Output of a DFT surrogate (not simulated directly).

We ran ML-r²SCAN with HSE06 band edges on C_O in NbTaO₄ (I4₁, #80) (growth conditions most conducive to defect formation) (remark: further charges may be stable) and found that its formation energy with Fermi level in mid gap is 2.5 eV.
When Cl_Te in HgCu₂SiTe₃Se (Cm, #8) (growth conditions most conducive to defect formation) is calculated with ML-r²SCAN+rVV10 with HSE06 band edges (remark: further charges may be stable), the formation energy with Fermi level in mid gap is 0.9 eV.
We ran ML-r²SCAN+rVV10 with HSE06 band edges on F on S's site in Rb2Hf2Te2S7 (Pccn) (in the growth that favours it most) (remark: further charges may be stable) and found that its formation energy with Fermi level in mid gap is 1.2 eV.
When Al on Zn's site in MgZn3O4 (Cm) (in the growth that favours it most) is calculated with ML-r²SCAN with HSE06 band edges (remark: further charges may be stable), the formation energy with Fermi level in mid gap is -1.0 eV.
We ran ML-r²SCAN with HSE06 band edges on Ge on Ga's site in Ga7AlAs8 (F-43m) (in the growth that favours it most) (remark: further charges may be stable) and found that its formation energy with Fermi level in mid gap is 0.3 eV.
When Al on Ti's site in TiSiO4 (F-43m) (in the growth that favours it most) is calculated with ML-r²SCAN with HSE06 band edges (remark: further charges may be stable), the formation energy with Fermi level in mid gap is 0.4 eV.
We ran ML-r²SCAN+rVV10 with HSE06 band edges on Snᵢ in SnSrS₃ (Pnma, #62) (growth conditions most conducive to defect formation) (remark: further charges may be stable) and found that its formation energy with Fermi level in mid gap is 1.9 eV.
When V_F in Rb₂GeF₆ (Fdd2, #43) (growth conditions most conducive to defect formation) is calculated with ML-r²SCAN with HSE06 band edges (remark: further charges may be stable), the formation energy with Fermi level in mid gap is 0.3 eV.
We ran an ML model of the study of a defect (r²SCAN, against HSE06's band edges) on Sb_As in SnBeAsP (Cc, #9) (remark: further charges may be stable) and found that its defect's formation energy in mid-gap, under the growth that favours it is 0.3 eV.
When Mn_Mg in ZnMgSeS (P3m1, #156) (growth conditions most conducive to defect formation) is calculated with ML-r²SCAN with HSE06 band edges (remark: further charges may be stable), the formation energy with Fermi level in mid gap is -0.2 eV.
We ran ML-r²SCAN with HSE06 band edges on Gaᵢ in ZrHfCa₂Ba₂O₈ (Pbam, #55) (growth conditions most conducive to defect formation) (remark: further charges may be stable) and found that its formation energy with Fermi level in mid gap is 1.9 eV.
When V_Hf in HfCuRbSe₃ (P2₁/m, #11) (growth conditions most conducive to defect formation) is calculated with ML-r²SCAN with HSE06 band edges (remark: further charges may be stable), the formation energy with Fermi level in mid gap is 1.2 eV.
We ran ML-r²SCAN with HSE06 band edges on Ni_Y in TaYO₄ (C2/c, #15) (growth conditions most conducive to defect formation) (remark: further charges may be stable) and found that its formation energy with Fermi level in mid gap is 0.9 eV.
When K_Ag in AgKS (P4̄2₁m, #113) (growth conditions most conducive to defect formation) is calculated with ML-r²SCAN+rVV10 with HSE06 band edges (remark: further charges may be stable), the formation energy with Fermi level in mid gap is 0.7 eV.
We ran ML-r²SCAN with HSE06 band edges on Fe_Li in LiSi₂N₃ (Cmc2₁, #36) (growth conditions most conducive to defect formation) (remark: further charges may be stable) and found that its formation energy with Fermi level in mid gap is 1.8 eV.
We ran an ML model of the study of a defect (r²SCAN, against HSE06's band edges) on Fᵢ in Be₄Si₄SbAs₇ (P1, #1) (remark: further charges may be stable) and found that its defect's formation energy in mid-gap, under the growth that favours it is 2.6 eV.
We ran ML-r²SCAN with HSE06 band edges on Zr_Ga in ThGa₆Te₈ (P6₃/mmc, #194) (growth conditions most conducive to defect formation) (remark: further charges may be stable) and found that its formation energy with Fermi level in mid gap is 1.6 eV.
When Znᵢ in MgBTe₂ (Pna2₁, #33) (growth conditions most conducive to defect formation) is calculated with ML-r²SCAN with HSE06 band edges (remark: further charges may be stable), the formation energy with Fermi level in mid gap is 2.8 eV.
When Fᵢ in La₂PN (Fm3̄m, #225) (growth conditions most conducive to defect formation) is calculated with ML-r²SCAN with HSE06 band edges (remark: further charges may be stable), the formation energy with Fermi level in mid gap is 0.9 eV.
When Cr_Ga in yttrium gallium garnet (Ga₅Y₃O₁₂) is calculated with an ML model of the study of a defect (r²SCAN, against HSE06's band edges) (remark: further charges may be stable), the defect's formation energy in mid-gap, under the growth that favours it is 0.1 eV.
When Al_Zr in ZrCa₂S₄ (Pnma, #62) is calculated with an ML model of the study of a defect (r²SCAN, against HSE06's band edges, with one trapped carrier's self-interaction removed) (remark: further charges may be stable), the defect's formation energy in mid-gap, under the growth that favours it is 0.8 eV.
We ran ML-r²SCAN with HSE06 band edges on V_Bi in Bi₂O₂S (P6₃/mmc, #194) (growth conditions most conducive to defect formation) (remark: further charges may be stable) and found that its formation energy with Fermi level in mid gap is 2.0 eV.
We ran ML-r²SCAN with HSE06 band edges on Rh_O in V₃BiSr₂O₁₁ (P1̄, #2) (growth conditions most conducive to defect formation) (remark: further charges may be stable) and found that its formation energy with Fermi level in mid gap is 3.0 eV.
When Ni_Cu in Cu₂LiCs₃Te₂S (Cmcm, #63) is calculated with an ML model of the study of a defect (r²SCAN, against HSE06's band edges) (remark: further charges may be stable), the defect's formation energy in mid-gap, under the growth that favours it is 0.8 eV.
We ran ML-r²SCAN with HSE06 band edges on Li on Sr's site in BaRa2Sr3Zr3Sn3O18 (C2/m) (in the growth that favours it most) (remark: further charges may be stable) and found that its formation energy with Fermi level in mid gap is 0.4 eV.
We ran ML-r²SCAN+rVV10 with HSE06 band edges on C_Se in Ag₂CsPSe₃S (Ama2, #40) (growth conditions most conducive to defect formation) (remark: further charges may be stable) and found that its formation energy with Fermi level in mid gap is 3.9 eV.
When Al_Hf in HfO₂ (P2₁/c, #14) is calculated with an ML model of the study of a defect (r²SCAN, against HSE06's band edges, with one trapped carrier's self-interaction removed) (remark: further charges may be stable), the defect's formation energy in mid-gap, under the growth that favours it is 1.1 eV.
We ran ML-r²SCAN+rVV10 with HSE06 band edges on Fᵢ in In₂AgPSe₂ (I4̄m2, #119) (growth conditions most conducive to defect formation) (remark: further charges may be stable) and found that its formation energy with Fermi level in mid gap is 0.9 eV.
When Te_Zn in ZnMgTe₂ (I4̄2d, #122) (growth conditions most conducive to defect formation) is calculated with ML-r²SCAN+rVV10 with HSE06 band edges (remark: further charges may be stable), the formation energy with Fermi level in mid gap is 1.7 eV.
We ran ML-r²SCAN with HSE06 band edges on Hᵢ in PdScSb (F4̄3m, #216) (growth conditions most conducive to defect formation) (remark: further charges may be stable) and found that its formation energy with Fermi level in mid gap is 1.7 eV.